About these data: all values are estimated by a machine-learned model of the named method and are neither calculated nor measured. Some random noise has been added.

The ML-r2SCAN interfacial segregation energy (energy at the preferred interface site, taking the semiconductor interior as zero) for the Na interstitial at the interface that SiGe(001) forms with Rh (remark: an idealized interface) is -2.11 eV.
Density functional theory with ML-r2SCAN puts the segregation energy (energy change on moving the dopant from inside the semiconductor to its most stable interface site) for the Sc5Sn3/Si(001) heterointerface hosting Ga on the Si sublattice (remark: an idealized interface) at about -1.4 eV.
The value we adopt for the ML-r2SCAN interfacial dopant segregation energy of the Mo_i defect sitting between the Ti (hcp) film and the Ge(001) surface (remark: an idealized interface) is about -3.45 eV.
When Cr (bcc) on Ge(111) with a single vanadium interstitial at the interface (remark: an idealized interface) is treated with ML-r2SCAN, the dopant segregation energy (positive if the dopant prefers the semiconductor interior to every interface site) is -2.47 eV.
The segregation energy (final minus initial energy as the dopant leaves the semiconductor interior for the best interface site) for an interface between amorphous SrO and SiGe(001) containing the Al interstitial (remark: an idealized interface; a learned potential made the glass), according to ML-r2SCAN, is about -3.59 eV.
